{"formula": "In0.4375Ga0.5625As/In0.375Ga0.625As on GaAs(001)", "xc": "ML-HSE06 + SOC", "remark": "this method failed a lab check", "valence band offset E_v(In₀.₄₃₇₅Ga₀.₅₆₂₅As) − E_v(In₀.₃₇₅Ga₀.₆₂₅As) [eV]": 0.01}
{"formula": "interface of In₀.₃₇₅Al₀.₁₂₅Ga₀.₅As₀.₉₃₇₅Sb₀.₀₆₂₅ with Al₀.₄₃₇₅Ga₀.₅₆₂₅As₀.₅P₀.₅, (001) orientation, at the in-plane lattice constant of Al₀.₉₃₇₅Ga₀.₀₆₂₅As", "xc": "ML-HSE06 + SOC", "remark": "this method failed a lab check", "valence band offset E_v(In₀.₃₇₅Al₀.₁₂₅Ga₀.₅As₀.₉₃₇₅Sb₀.₀₆₂₅) − E_v(Al₀.₄₃₇₅Ga₀.₅₆₂₅As₀.₅P₀.₅) [eV]": 0.58}
{"formula": "Ge/In0.25Al0.75P on GaP(001)", "xc": "ML-HSE06 + SOC", "remark": "this method failed a lab check", "valence band offset E_v(Ge) − E_v(In₀.₂₅Al₀.₇₅P) [eV]": 1.62}
{"formula": "interface of In₀.₁₈₇₅Al₀.₂₅Ga₀.₅₆₂₅As with In₀.₄₃₇₅Ga₀.₅₆₂₅As₀.₈₁₂₅P₀.₁₈₇₅, (001) orientation, at the in-plane lattice constant of GaAs", "xc": "ML-HSE06 + SOC", "remark": "this method failed a lab check", "valence band offset E_v(In₀.₁₈₇₅Al₀.₂₅Ga₀.₅₆₂₅As) − E_v(In₀.₄₃₇₅Ga₀.₅₆₂₅As₀.₈₁₂₅P₀.₁₈₇₅) [eV]": -0.12}